However they are worded, all statements below give machine-learned estimates of the named method's results, not calculations or measurements. Some random noise has been added.

At the surrogate r²SCAN+rVV10 level, the work of adhesion (energy per area to part the interface into relaxed surfaces, leaving the impurity where the energy is lower) for Ta (110) on HfO2 (110) (polar orthorhombic hafnia structure) with Si at a coverage of 1/4 ML trapped beneath the film (remark: this method failed a lab check: a work of adhesion's change between two substrates) is about 1.7 J m⁻².
The surrogate r²SCAN result for the segregation energy (minimum dopant energy over interface sites minus its energy within the semiconductor) of an interface between Al and SiGe (100) containing the H_i defect (remark: an idealized interface) is -1.11 eV.
The predicted work of adhesion (energy per area to part the interface into relaxed surfaces, leaving the impurity where the energy is lower) for In (101) in contact with Sr-terminated SrVO3 (001) (cubic perovskite type) across an interface containing H at a coverage of 1.25 ML (remark: not checked against measurements), using surrogate r²SCAN, is 0.08 J m⁻².
Within the surrogate r²SCAN approximation, the segregation energy (final minus initial energy as the dopant leaves the semiconductor interior for the best interface site) for the Mg/SiGe (100) heterointerface hosting interstitial C (remark: an idealized interface) takes the value -2.24 eV.
Note on an interface holding P at a dose of 6.4e14 cm^-2 between Pb (001) and Si-terminated Mo3Si (110) (A15 type) (remark: not checked against measurements): film-substrate work of separation (including relaxation, with the impurity remaining on the surface where it is more stable) with surrogate r²SCAN is 0.3 J m⁻².
If you need the dopant segregation energy (best interface site relative to the semiconductor interior, negative if the interface is preferred) for VGe2 on SiGe (110) with substitutional S at the interface (remark: an idealized interface), surrogate r²SCAN gives -2.6 eV.
